| Formula | Space group | Method | Predicted band-gap energy [eV] |
|---|---|---|---|
| Y-Tc-In compound Y5Tc4In | P4/mmm | ML-r²SCAN | 0.00 |
| Co3 Fe2 Ga3 Mn4 Ru4 | C2/m | ML-r²SCAN | 0.00 |